Values estimated by a neural network for real and hypothetical materials (not calculations):

Formula, Space group, System, Method, Remark, Result
"film of cubic Rb2TeCl6(100) on cubic LiI(110), fit 2", -, -, ML-r2SCAN+rVV10 with HSE06 band edges, -, valence band offset (film relative to the substrate) -0.68 eV
NdCo5P3, #62, "interchange of one Co atom and one P atom, charge: 0", ML-r2SCAN, -, site-exchange energy for two neighboring atoms 3.06 eV
film of orthorhombic PbO(100) on orthorhombic PdF4(100), -, -, ML-r2SCAN+rVV10 with HSE06 band edges, -, valence band offset (film relative to the substrate) 1.41 eV
Immm CsO(011) on F-43m ScAuSn(110), -, -, ML-r2SCAN+rVV10 with HSE06 band edges, -, valence band offset (film relative to the substrate) -0.94 eV
La2BeSiO6, #225, -, ML-HSEsol, -, estimated electronic band gap 5.10 eV
NbC–CdZnTe2(110) interface, -, -, ML-r2SCAN with HSE06 band edges, this method failed a lab check, electron Schottky barrier 0.50 eV
Al4AsP3, #215, "interchange of one As atom and one Al atom, charge: 0", ML-r2SCAN+rVV10, -, site-exchange energy for two neighboring atoms 3.22 eV
ZnSe0.3125Te0.6875/In0.5Al0.5As0.0625P0.9375 on InP(001), -, -, ML-HSE06 + SOC, this method failed a lab check, valence band offset (first layer relative to the second layer) 0.38 eV
non-crystalline Zn0.49Sn0.36Ge0.15O1.51, -, -, ML-r2SCAN, a learned potential made the glass, static relative permittivity εr 13.5
BaHfAs2, #166, -, ML-r2SCAN, -, compression modulus 70 GPa
In3Ga3Sc2As8, #217, -, ML-r2SCAN+rVV10, -, compression modulus 63 GPa
"interface of In0.0625Al0.125Ga0.8125N with Zn0.8125Mg0.1875O, strained to Mg0.375Zn0.625O (0001)", -, -, ML-HSE06 + SOC, this method failed a lab check, valence band offset (first layer relative to the second layer) 0.08 eV